Read every value below as a machine-learned estimate of what the stated method would give, not as a calculation or measurement. Some random noise has been added.

According to surrogate r2SCAN meta-GGA, the interface segregation energy (lowest-energy interface site minus semiconductor bulk site) for an extra Pd atom between lattice sites at the plane of contact between TiNi₂Ga and silicon(001) (remark: an idealized interface) equals about -1.81 eV.
For the Mg-on-Si substitution placed at the nickel-on-silicon(001) interface (remark: an idealized interface), the surrogate r2SCAN meta-GGA segregation energy (final minus initial energy as the dopant leaves the semiconductor interior for the best interface site) is about -3.6 eV.
The surrogate r2SCAN meta-GGA value of the best-site segregation energy (interface minus semiconductor interior) for the S interstitial located at the germanium(001)/Yb₃Si₅ (AlB2 type with ordered vacancies) boundary (remark: an idealized interface) is about -1.6 eV.
The entry for substitutional In on the Si site at the interface of hafnium (hcp) on SiGe(001) (remark: an idealized interface) records the surrogate r2SCAN meta-GGA dopant segregation energy (best interface site relative to the semiconductor interior, negative if the interface is preferred) as -0.67 eV.
According to surrogate r2SCAN meta-GGA, the dopant segregation energy (best interface site relative to the semiconductor interior, negative if the interface is preferred) for Sc at an interstitial site at the interface of Mo₃Ge on silicon(110) (remark: an idealized interface) equals -2.8 eV.
Going by surrogate r2SCAN meta-GGA, the segregation energy (minimum dopant energy over interface sites minus its energy within the semiconductor) for one Sb atom in place of a host Si atom at an interface site in the ScRh/SiGe(110) stack (remark: an idealized interface) should be -0.8 eV.
